Neural-network predictions for possibly hypothetical materials (not calculations)

| Compound | Symmetry | System | Method | Remark | Result |
|---|---|---|---|---|---|
| Zn8Te7Se | P-42m | at T = 300 K | ML-r2SCAN+rVV10 | - | isotopically pure lattice thermal conductivity 12 W/(m K) |
| V2AgS4 bilayer | - | - | ML-r2SCAN+rVV10 | this method failed a lab check | work of separation 0.44 J/m² |
| LaPO4 (001) covered by Os (0001) | - | - | ML-r2SCAN+rVV10 with HSE06 band edges | - | electron barrier 3.5 eV |
| Sn2ZnRu | Cmme | - | ML-DFT (r2SCAN) | - | estimated band gap 0.0 eV |
| Ti3Lu on amorphous Al2O3 with 2 O/nm² between them | - | - | ML-DFT (r2SCAN) | a learned potential made the glass | unrelaxed work of separation 3.8 J/m² |
| Bi4Te3Se3 | Cm | - | ML-HSE06 + spin-orbit coupling | - | hole mass 0.25 m_e |
| SrNi2O3 | Imm2 | vacancy on the O sublattice | ML-DD-RSH-CAM | further charges may be stable | transition level above valence band (+1/0) 2.1 eV |
| amorphous silicon titanium lanthanum oxide (Ti/(Si+Ti+La) = 0.29, La/(Si+Ti+La) = 0.23) | - | - | ML-r2SCAN+rVV10 | a learned potential made the glass | formation energy -3.3 eV/atom |